Q: What does ML-r²SCAN, quasi-harmonic to first order give for RaZn$_{3}$O$_{4}$ in P2/c, No. 13?
A: The α$_{V}$/3 at 300 K (r2SCAN) is 8.7 ppm/K.

Q: What does ML-GGA-PBEsol give for Y$_{3}$SnAs$_{2}$(10$\bar{1}$1) in P$\bar{3}$m1, No. 164?
A: The work function is 3.51 eV.